ML estimates (not calculations):

[ML-r²SCAN] non-crystalline Al–Ti–Si (56 at.% Al, 15 at.% Ti and 29 at.% Si) (remark: a learned potential made the glass): formation energy per atom (E_form) = -0.1 eV per atom
[ML-r²SCAN on a learned potential's paths] cubic Ti₇CrN₈ (No. 225), N vacancy (V_{N}) diffusion, path: the easiest: E_mig = 3.6 eV
[ML-r²SCAN] Na3OsH7 (P1): electron effective mass m* = 0.8 m0
[ML-GGA-PBEsol] (0 1 1) orthorhombic Zr₃W₂Sb₆ surface (No. 59): WF = 4.5 eV
[ML-HSE] hexagonal Ra₃Cr₆Cu₃B₉O₁₆ (No. 194): predicted bandgap = 1.3 eV
[ML-r²SCAN+rVV10] bilayer SiSe2 (remark: this method failed a lab check): W_sep = 0.25 J/m^2
[ML-r²SCAN+rVV10 with HSE06 band edges] Pd (110)/1L-PtSe₂ junction (remark: this method failed a lab check): electron injection barrier = 1.1 eV
[ML-r²SCAN] (1 0 1) tetragonal Hf₂Ge surface (No. 140): WF = 3.5 eV
[ML-r²SCAN+rVV10] LiBaMgInSe4 (I-4), (103) surface: VBM depth below vacuum = 5.5 eV
[ML-HSE] titanium silicon oxide glass (Ti₀.₅₁Si₀.₄₉O₂) (remark: a learned potential made the glass): predicted E_gap (incl. tail states) = 4.4 eV
[ML-r²SCAN] orthorhombic Ta₃AlS (No. 63): predicted bandgap = 0.0 eV
[ML-HSE] tetragonal Rb₃ZnCl₅ (No. 140): clamped-ion dielectric permittivity ε(∞) = 2.5
[ML-r²SCAN+rVV10] tetragonal Ca₃Ni₃GeTe₂S₆ (No. 129): predicted bandgap = 0.0 eV
[ML-r²SCAN] LiNiIn2 (Pca21), (010) surface: WF = 3.8 eV
[ML-r²SCAN] CaCdSbCl (P4/nmm), (102) surface: VBM depth below vacuum = 4.0 eV
[ML-r²SCAN] a-Al₂O₃ covered by crystalline Mo₃VC₄, with 4.5 O/nm² at the interface (remark: a learned potential made the glass; this method failed a lab check): EWF = 4.4 eV
[ML-r²SCAN] Mn2NiSb (Pmm2): formation energy per atom = -0.1 eV per atom
[ML-r²SCAN+rVV10] hexagonal La (0001) on a tetragonal BaTiO₃ (100) substrate (remark: this method failed a lab check): ideal work of separation = 2.6 J/m^2
[ML-r²SCAN] ZnTa2O6 (Pa-3), (100) surface, from the bulk band edges: VBM depth below vacuum = 7.9 eV
[ML-r²SCAN+rVV10 with HSE06 band edges] film of hexagonal WC (11-20) on monoclinic ZnWO₄ (010) (remark: this method failed a lab check): electron injection barrier = 0.3 eV
[ML-r²SCAN and r²SCAN+rVV10] CdSe (Cmc21): clamped-ion dielectric permittivity ε(∞) = 6.5
[ML-r²SCAN] (1 0 0) tetragonal Zr₂Sb surface (No. 129): WF = 3.7 eV
[ML-r²SCAN+rVV10] rhombohedral Mg₂Zn₅S₇ (No. 166): lattice contribution to the thermal conductivity at 300 K (directional average, single isotope per element, r2SCAN + BTE) = 7 W m⁻¹ K⁻¹
[ML-r²SCAN] non-crystalline Pt–Si–P (78 at.% Pt, 11 at.% Si and 11 at.% P) (remark: a learned potential made the glass): density = 14.3 g/cm³